# Predictions of a model fitted to DFT for real and hypothetical materials (not simulated directly)

With ML-DFT-HSE06, we obtain for a (100) slab of Tl₂Na₄P₆O₁₈·2H₂O [P-1, #2] (from the bulk band edges) a VBM depth below vacuum of 7.54 eV.